According to ML-r2SCAN+U, the (001) surface of GaNbO4 [I41/a] has an ionisation energy of 7.95 eV. At the ML-r2SCAN+rVV10 level, the (010) face of Mn2GeCl18 [P-1] shows an ionisation energy of 7.63 eV.